Machine-learning estimates, not calculations

With surrogate r2SCAN+rVV10, we obtain for Ti(0001) in contact with orthorhombic perovskite-type SrSnO$_{3}$(001) (remark: this method failed a lab check: a work of adhesion's change between two substrates) a separation work of 4.95 J/m2.
With surrogate r2SCAN+rVV10, we obtain for P6/mmm YCu$_{5}$(10$\bar{1}$0) on top of C2/m CuAl(10$\bar{1}$) an ideal work of separation (W$_{sep}$) of 3.25 J/m2.
With surrogate r2SCAN+rVV10, we obtain for P$\bar{3}$m1 Ta$_{2}$C(10$\bar{1}$0) on top of Pa$\bar{3}$ MgSe$_{2}$(100) (remark: this method failed a lab check: work of separation) an ideal work of separation (W$_{sep}$) of 3.42 J/m2.
With surrogate r2SCAN+rVV10, we obtain for Pmmn CrSBr(001) on top of P2$_{1}$/c As$_{2}$Se$_{3}$(010) an ideal work of separation (W$_{sep}$) of 0.2 J/m2.
With surrogate r2SCAN+rVV10, we obtain for F$\bar{4}$3m AlSb(110) on top of I$\bar{4}$2d CdSnAs$_{2}$(110) an ideal work of separation (W$_{sep}$) of 1.49 J/m2.
With surrogate r2SCAN+rVV10, we obtain for P6/mmm SrPd$_{5}$(0001) on top of P6$_{3}$22 Ni$_{3}$N(0001) an ideal work of separation (W$_{sep}$) of 3.89 J/m2.
Calculations on P6$_{3}$/mmc Dy(0001) on top of Fm$\bar{3}$m ZrB$_{12}$(100) with surrogate r2SCAN+rVV10 yield an ideal work of separation (W$_{sep}$) of 4.25 J/m2.
With surrogate r2SCAN+rVV10, we obtain for Fm$\bar{3}$m ScSb(100) on top of P6$_{3}$/mmc Hf$_{3}$Al$_{3}$C$_{5}$(0001) an ideal work of separation (W$_{sep}$) of 1.84 J/m2.
Calculations on P2$_{1}$/m Nb$_{2}$Se$_{3}$(10$\bar{1}$) on top of Fm$\bar{3}$m Co$_{2}$MnGe(110) with surrogate r2SCAN+rVV10 yield an ideal work of separation (W$_{sep}$) of 1.39 J/m2.
Calculations on Ca(001) in contact with rock salt-type NaCl(001) with surrogate r2SCAN+rVV10 (remark: this method failed a lab check: a work of adhesion's change between two substrates) yield a separation work of 0.23 J/m2.
Calculations on Fm-3m PrH2(111) on R-3m NaTmS2(0001) with surrogate r2SCAN+rVV10 (remark: this method failed a lab check: work of separation) yield an ideal work of separation (W$_{sep}$) of 0.85 J/m2.
Calculations on Pm$\bar{3}$m TmTl(100) on top of I$\bar{4}$ Cu$_{2}$ZnSnS$_{4}$(100) with surrogate r2SCAN+rVV10 (remark: this method failed a lab check: work of separation) yield an ideal work of separation (W$_{sep}$) of 3.31 J/m2.
Calculations on I$\bar{4}$ Ni$_{3}$P(110) on top of Fd$\bar{3}$m LaNi$_{2}$(111) with surrogate r2SCAN+rVV10 yield an ideal work of separation (W$_{sep}$) of 2.57 J/m2.
Calculations on P63/mmc Ti2AlN(0001) on Pnma ScAlO3(100) with surrogate r2SCAN+rVV10 (remark: this method failed a lab check: work of separation) yield an ideal work of separation (W$_{sep}$) of 2.79 J/m2.
With surrogate r2SCAN+rVV10, we obtain for Pm$\bar{3}$m CsBr(100) on top of I$\bar{4}$2d CdSiAs$_{2}$(101) an ideal work of separation (W$_{sep}$) of 0.35 J/m2.
Calculations on Fm$\bar{3}$m SnF$_{3}$(100) on top of Pca2$_{1}$ PtGeSe(010) with surrogate r2SCAN+rVV10 yield an ideal work of separation (W$_{sep}$) of 0.44 J/m2.
Calculations on P6/mmm LaGa$_{2}$(10$\bar{1}$1) on top of R$\bar{3}$m NiCl$_{2}$(0001) with surrogate r2SCAN+rVV10 (remark: this method failed a lab check: work of separation) yield an ideal work of separation (W$_{sep}$) of 0.36 J/m2.
Calculations on Pm$\bar{3}$n Nb$_{3}$Au(110) on top of Fm$\bar{3}$m Pt(100) with surrogate r2SCAN+rVV10 yield an ideal work of separation (W$_{sep}$) of 6.03 J/m2.
Calculations on Pm$\bar{3}$m PrB$_{6}$(111) on top of P4/nmm AcOCl(001) with surrogate r2SCAN+rVV10 (remark: this method failed a lab check: work of separation) yield an ideal work of separation (W$_{sep}$) of 0.37 J/m2.
With surrogate r2SCAN+rVV10, we obtain for Pm$\bar{3}$m NdZn(100) on top of I$\bar{4}$ Cu$_{2}$ZnGeTe$_{4}$(001) (remark: this method failed a lab check: work of separation) an ideal work of separation (W$_{sep}$) of 2.56 J/m2.
Calculations on Fm-3m DyH2(111) on P63/mmc LiO(0001) with surrogate r2SCAN+rVV10 (remark: this method failed a lab check: work of separation) yield an ideal work of separation (W$_{sep}$) of 5.42 J/m2.
Calculations on Pm$\bar{3}$m HoTl(111) on top of P4/mbm Ta$_{3}$B$_{2}$(111) with surrogate r2SCAN+rVV10 yield an ideal work of separation (W$_{sep}$) of 3.35 J/m2.
Calculations on Pm$\bar{3}$m HfIr$_{3}$(111) on top of Fm$\bar{3}$m KBr(100) with surrogate r2SCAN+rVV10 (remark: this method failed a lab check: work of separation) yield an ideal work of separation (W$_{sep}$) of 0.63 J/m2.
Calculations on P63/mmc Re(0001) on Cmcm InI(010) with surrogate r2SCAN+rVV10 (remark: this method failed a lab check: work of separation) yield an ideal work of separation (W$_{sep}$) of 1.26 J/m2.
With surrogate r2SCAN+rVV10, we obtain for Zn(0001) in contact with rock salt-type BaO(110) (remark: this method failed a lab check: a work of adhesion's change between two substrates) a separation work of 1.1 J/m2.
With surrogate r2SCAN+rVV10, we obtain for Fm-3m TiN(100) on F-43m CuI(100) (remark: this method failed a lab check: work of separation) an ideal work of separation (W$_{sep}$) of 0.75 J/m2.
With surrogate r2SCAN+rVV10, we obtain for P-3m1 Ta2C(0001) on Fd-3m NdMg2(111) an ideal work of separation (W$_{sep}$) of 3.05 J/m2.
Calculations on Ce(111) in contact with wolframite-type InTaO$_{4}$(010) with surrogate r2SCAN+rVV10 (remark: this method failed a lab check: a work of adhesion's change between two substrates) yield a separation work of 2.56 J/m2.
With surrogate r2SCAN+rVV10, we obtain for P42/mnm TaO2(100) on Pm-3m SrHg(100) an ideal work of separation (W$_{sep}$) of 1.73 J/m2.
With surrogate r2SCAN+rVV10, we obtain for P63/mmc Zr3Al3C5(0001) on Fm-3m SrF2(110) (remark: this method failed a lab check: work of separation) an ideal work of separation (W$_{sep}$) of 0.92 J/m2.
Calculations on P21/m Nb2Se3(10-1) on F-43m BeTe(110) with surrogate r2SCAN+rVV10 (remark: this method failed a lab check: work of separation) yield an ideal work of separation (W$_{sep}$) of 0.28 J/m2.
With surrogate r2SCAN+rVV10, we obtain for Immm LiC(101) on top of P$\bar{3}$m1 MgBr$_{2}$(0001) an ideal work of separation (W$_{sep}$) of 0.24 J/m2.